Machine-learning estimates, not calculations

At the ML-predicted HSE06 level, lanthanum at a hafnium site beside potassium on the hafnium site in monoclinic HfO2 (P21/c) (remark: shallow levels aren't counted) shows a location of ε(0/-1) above the valence band edge of 1.14 eV. According to surrogate HSE06, a B atom occupying a Ga site paired with B in place of one Ga atom in wurtzite GaN has a binding energy (positive if they attract) (B_Ga(0) + B_Ga(+1) → B_Ga–B_Ga(+1)) of 0.51 eV. According to ML-HSE06, Sn at the Si position paired with interstitial vanadium in 4H-SiC (P6$_{3}$mc) (remark: shallow levels aren't counted) has a charge-state transition level (2+/+) referenced to the VBM of 1.42 eV. According to ML-estimated HSE06, a single W atom replacing In directly beside the Mo-on-In substitution in cubic In2O3 has a binding energy (positive if they attract) (Mo_In(+3) + W_In(+3) → Mo_In–W_In(+6)) of -2.61 eV. At the ML-HSE06 level, the +1 state of As in interstitial configuration in monoclinic ZrO2 shows a hopping barrier for long-range diffusion of 2.74 eV. At the surrogate HSE06 level, B on W's site next to C on S's site in tungstenite (WS2) (P63/mmc) shows an equilibrium binding energy at the conduction band's bottom of -1.03 eV. At the ML-estimated r2SCAN level, interstitially diffusing N, q = +1 in SiO2 (P3221) (α-quartz) shows a long-range migration barrier of 1.45 eV. According to estimated HSE06, In on interstitial sites [+3] in zircon, ZrSiO4 has an energy barrier for diffusion (excluding formation) of 0.4 eV. According to ML-predicted r2SCAN, diffusing Pd interstitials [+2] in LiTaO3 (rhombohedral) has a migration enthalpy of 1.85 eV. According to ML-estimated HSE06, C on Ge's site next to a vacancy of Si in zinc-blende SiGe (an ordered alloy) (remark: shallow levels aren't counted) has a E(0/-1) − E_VBM of 0.39 eV. At the ML-predicted r2SCAN level, Ca_Cd bound to a nearest-neighbour Cd vacancy, q = -2 in zinc-blende CdTe shows a migration barrier of 1.28 eV. According to ML-HSE06, Zr substituting for Ga beside Sn replacing a Ga atom in zinc-blende GaAs (F-43m) (remark: shallow levels aren't counted) has a +2/0 level, VBM-referenced of 1.34 eV.